Estimates, from a fitted model

Hi all, just a reminder that the ML-estimated lattice part of the thermal conductivity of Ag₂CdTe₆HgBi₂ is 0.374 W m⁻¹ K⁻¹.